# Surrogate-model predictions for possibly hypothetical materials

Task: estimate the ML-HSEsol result for Mg15Ti2O14NF4 (P2/m).
Answer: estimated band gap 1.31 eV